crystal  space group  case  functional  remark  result
non-crystalline 53.8SnO2-25In2O3-21.2SiO2 (mol%)  -  -  ML-r2SCAN+rVV10  a learned potential made the glass  mass density 6.0 g/cm^3
RbBa3MnAs3  Pm  -  ML-r2SCAN+rVV10 and HSE06  -  ε∞ 7.4
R-3m Bi(01-12) on P-31m Ta2N(0001), fit 4  -  -  ML-r2SCAN+rVV10  this method failed a lab check  ideal work of separation 2.5 J m-2
Y6PdTe5  C2/m  (001) surface  ML-r2SCAN+rVV10  -  WF 3.6 eV
NbNiRuZn  I-4m2  -  ML-DFT (r2SCAN)  -  formation enthalpy -0.3 eV atom⁻¹
Al2Zr2HfRa2Se11  #160  -  ML-r2SCAN+rVV10  -  isotropic average of the lattice thermal conductivity tensor at 300 K without isotopic disorder (phonon Boltzmann equation, r2SCAN meta-GGA) 1.0 W/m-K
non-crystalline S38Ge9Te53  -  -  ML-r2SCAN+rVV10  a learned potential made the glass  Young modulus 17 GPa
Ti3Cu3K5GeO12  #2  -  ML-r2SCANh  -  static dielectric constant κ 11